These calculated values have been blurred a little, so none is exact.

When the a-Al$_{2}$O$_{3}$–largely disordered BeW interface, with 7 interfacial O atoms per nm² (remark: a learned potential made the glass) is treated with approximate DFT-r2SCAN, the unrelaxed work of separation is 1.31 J m⁻².
Evaluating the unrelaxed work of separation W$_{sep}$ for 1L PtTe$_{2}$ in contact with In (101) with approximate r2SCAN+rVV10 gives about 0.35 J m⁻².
The entry for crystalline NiRu on amorphous ZrO2 (remark: a learned potential made the glass) records the approximate DFT-r2SCAN unrelaxed work of separation as 0.90 J m⁻².
This section concerns crystalline MoTi on amorphous ZrO2 (remark: a learned potential made the glass), whose unrelaxed work of separation in approximate DFT-r2SCAN is about 3.98 J m⁻².
Using approximate DFT-r2SCAN, we find that the unrelaxed work of separation for largely disordered Mo3La on amorphous ZrO2 with 7 O/nm² between them (remark: a learned potential made the glass) is 3.88 J m⁻².
The short answer is that the approximate DFT-r2SCAN unrelaxed work of separation for the a-HfSiO$_{4}$–GaW interface (remark: a learned potential made the glass) is 0.37 J m⁻².
Based on approximate DFT-r2SCAN, the unrelaxed work of separation for the a-Al$_{2}$O$_{3}$–Pt$_{3}$Mg interface (remark: a learned potential made the glass) is estimated at about 1.81 J m⁻².
The unrelaxed work of separation W$_{sep}$ that approximate r2SCAN+rVV10 assigns to 1L α-In$_{2}$Se$_{3}$ (octahedral In down) in contact with NiAl (110) (remark: the sheet didn't stay whole) is 1.40 J m⁻².
This section concerns the a-Al$_{2}$O$_{3}$–SbW interface (remark: a learned potential made the glass), whose unrelaxed work of separation in approximate DFT-r2SCAN is about 0.6 J m⁻².
The approximate DFT-r2SCAN unrelaxed work of separation for crystalline WZrN2 on amorphous ZrO2 (remark: a learned potential made the glass) is about 1.99 J m⁻².
The short answer is that the approximate DFT-r2SCAN unrelaxed work of separation for the a-ZrO$_{2}$–crystalline Ta$_{3}$Pd interface (remark: a learned potential made the glass) is about 3.17 J m⁻².
For a system consisting of 1L WSe$_{2}$ in contact with Zr (0001), the approximate r2SCAN+rVV10 unrelaxed work of separation W$_{sep}$ is 2.20 J m⁻².
For the unrelaxed work of separation of the a-HfSiO$_{4}$–crystalline Sc interface (remark: a learned potential made the glass), approximate DFT-r2SCAN yields 3.65 J m⁻².
Note that the approximate DFT-r2SCAN unrelaxed work of separation for the a-Al$_{2}$O$_{3}$–La$_{3}$Cr interface (remark: a learned potential made the glass) is 3.18 J m⁻².
